Calculated results with some random noise added

α-quartz SiO2 (space group P3221), As on Si's site next to interstitial F / approximate HSE06 (remark: F_i can rearrange into a lower defect) / complex binding energy for total charge 0 2.12 eV
hexagonal La2O3, nearest-neighbor pair of a hydrogen interstitial and hafnium replacing a lanthanum atom / approximate HSE06 (remark: a level of Hf_La(0) may be missing) / binding energy (positive if they attract) (between neutral defects) 3.47 eV
monoclinic ZrO2 (space group P21/c), nearest-neighbor pair of substitutional nitrogen on the oxygen sublattice and a N_O substitution / approximate HSE06 / fixed-charge binding energy (q = +4) 3.59 eV
α-Al2O3, Si_Al substitutional defect as a nearest neighbour of the C-on-Al substitution / approximate HSE06 / fixed-charge binding energy for C_Al(+1) + Si_Al(+1) → C_Al–Si_Al(+2) 0.19 eV
4H-SiC (space group P63mc), vanadium (V, which isn't a vacancy) on Si's site next to interstitial C / approximate hybrid DFT (HSE06) / binding energy (positive if they attract) (Fermi level at the conduction band's bottom) 1.19 eV
monoclinic HfO2, H atom at an interstitial site beside substitutional S on the O sublattice / approximate HSE06 (remark: a level of S_O–H_i may be missing) / binding energy (positive if they attract) (S_O(0) + H_i(-1) → S_O–H_i(-1)) 0.25 eV
hexagonal GaN, complex of a single Li atom replacing Ga and Fe on the Ga sublattice at nearest-neighbour separation / approximate HSE06 / energy lowering upon pairing, Fe_Ga(0) + Li_Ga(-2) → Fe_Ga–Li_Ga(-2) -0.09 eV
HfZrO4 (space group Pc), Al_Hf-Si_Hf pair, an ordered alloy / approximate HSE06 (remark: the host may rearrange around Al_Hf–Si_Hf(+2); the host may rearrange around Al_Hf(+1)) / energy lowering upon pairing, Al_Hf(+1) + Si_Hf(+1) → Al_Hf–Si_Hf(+2) 0.96 eV
β-Si3N4, nearest-neighbor pair of oxygen substituting for nitrogen and magnesium in place of one silicon atom / approximate HSE06 / defect-pair binding energy for Mg_Si(-2) + O_N(+1) → Mg_Si–O_N(-1) 2.21 eV
bixbyite Sc2O3, Zr_Sc substitutional defect paired with the H interstitial at nearest-neighbour distance / approximate HSE06 / binding energy (attraction positive) for Zr_Sc(+1) + H_i(-1) → Zr_Sc–H_i(0) 0.81 eV
2H-MoS2, first-neighbour pair formed by Re on the Mo sublattice and O on the S sublattice / approximate HSE06 (remark: the donor level of Re_Mo is probably too deep) / binding energy evaluated at the conduction band's bottom -0.3 eV
hexagonal BN, C_B substitution paired with a missing boron atom / approximate HSE06 (remark: v_B can rearrange into a lower defect) / complex binding energy for total charge -2 2.63 eV